Surrogate-model predictions

I4/mmm NbGa3(001) on Fd-3m PrPt2(100) was studied in ML-estimated r2SCAN+rVV10, where its work of separation equals 3.32 J/m².
Within ML-estimated r2SCAN+rVV10, TiRe(100)/Cu3Au(111) is found to have a work of separation of 3.75 J/m².
BeO(10-10)/KCl(110) was studied in ML-estimated r2SCAN+rVV10, where its work of separation equals 0.47 J/m².
Within ML-estimated r2SCAN+rVV10, Pd2Si(0001)/AlInN2(010) [wurtzite (10-10)] (remark: this method failed a lab check: work of separation) is found to have a work of separation of 2.73 J/m².
F-43m InAs(110) on R-3m RbTbSe2(10-14) was studied in ML-estimated r2SCAN+rVV10, where its work of separation equals 0.42 J/m².
Within ML-estimated r2SCAN+rVV10, Ta2Se(001)/Cu3VS4(100) (remark: this method failed a lab check: work of separation) is found to have a work of separation of 0.64 J/m².
Ti6O(0001)/GeSe(100) was studied in ML-estimated r2SCAN+rVV10 (remark: this method failed a lab check: work of separation), where its work of separation equals 2.98 J/m².
Pd3B(001)/ZrSi2(001) was studied in ML-estimated r2SCAN+rVV10, where its work of separation equals 3.2 J/m².
I4/mmm BaO2(001) on I-4 Cu2ZnSnS4(100) was studied in ML-estimated r2SCAN+rVV10, where its work of separation equals 0.33 J/m².
Within ML-estimated r2SCAN+rVV10, AlTi4N3(0001)/Ti3AlN(110) is found to have a work of separation of 3.99 J/m².
CuCrO2(1-102)/ZrSiO4(110) was studied in ML-estimated r2SCAN+rVV10, where its work of separation equals 1.11 J/m².
P6422 TaSi2(10-11) on P63/mmc Ru(0001) was studied in ML-estimated r2SCAN+rVV10, where its work of separation equals 4.57 J/m².
Within ML-estimated r2SCAN+rVV10, P63/mmc Pt2Si3(0001) on P63/mmc InGaO3(10-12) (remark: this method failed a lab check: work of separation) is found to have a work of separation of 2.19 J/m².
Within ML-estimated r2SCAN+rVV10, Nb4N5(001)/RuAl(100) is found to have a work of separation of 3.77 J/m².
Within ML-estimated r2SCAN+rVV10, CrB4(101)/LiOH(001) (remark: this method failed a lab check: work of separation) is found to have a work of separation of 0.37 J/m².
Within ML-estimated r2SCAN+rVV10, 1T'-MoTe2(001)/ZrRh3(110) is found to have a work of separation of 1.85 J/m².
GaP(111)A/BeTe(111)B was studied in ML-estimated r2SCAN+rVV10, where its work of separation equals 2.15 J/m².
Within ML-estimated r2SCAN+rVV10, CoCr2O4(100)/InN(11-20) is found to have a work of separation of 2.89 J/m².
Mo2N(100)/Ba2ZnN2(001) was studied in ML-estimated r2SCAN+rVV10 (remark: this method failed a lab check: work of separation), where its work of separation equals 1.26 J/m².
ZrSiSe(001)/Ni3Si(100) was studied in ML-estimated r2SCAN+rVV10, where its work of separation equals 2.13 J/m².
C2/m NbSb2(20-1) on Pm-3m ZrRu(100) was studied in ML-estimated r2SCAN+rVV10, where its work of separation equals 3.04 J/m².
Rh(100)/W2C(010) was studied in ML-estimated r2SCAN+rVV10, where its work of separation equals 5.56 J/m².
Within ML-estimated r2SCAN+rVV10, cubic ZrO2(110)/Cs2TeCl6(110) is found to have a work of separation of 0.4 J/m².
NiS(11-20)/Bi(0001) was studied in ML-estimated r2SCAN+rVV10, where its work of separation equals 0.51 J/m².
Within ML-estimated r2SCAN+rVV10, K(100)/CaTiO3(100) (remark: this method failed a lab check: work of separation) is found to have a work of separation of 0.75 J/m².
Within ML-estimated r2SCAN+rVV10, Pnma Nb2C(100) on Fm-3m HfN(100) is found to have a work of separation of 3.31 J/m².
Within ML-estimated r2SCAN+rVV10, Ru(10-10)/Co2Si(101) is found to have a work of separation of 5.45 J/m².
Within ML-estimated r2SCAN+rVV10, Fd-3m SrPd2(111) on I4/mcm W5Si3(110) is found to have a work of separation of 2.51 J/m².
I4/mmm In(110) on Pm-3m ThRh3(100) was studied in ML-estimated r2SCAN+rVV10, where its work of separation equals 3.84 J/m².
Within ML-estimated r2SCAN+rVV10, MoB(001)/Li(100) is found to have a work of separation of 2.11 J/m².
Within ML-estimated r2SCAN+rVV10, Ni3Sn4(20-1)/V(100) is found to have a work of separation of 3.62 J/m².
Within ML-estimated r2SCAN+rVV10, VB2(10-12)/Pt2Ge(10-11) is found to have a work of separation of 3.86 J/m².